A fitted model's guesses for known or invented materials (not first-principles results)

formula  symmetry  method  formation energy [eV/atom]
KSr14Ta6IO32  Pmc21  ML-r²SCAN  -3.06
Ca14V4NiB8  Imm2  ML-r²SCAN  -0.12
Mn4Nb2O9  P42/nmc  ML-r²SCAN+U  -2.50
LiMgAlTe3  C222  ML-r²SCAN+rVV10  -0.87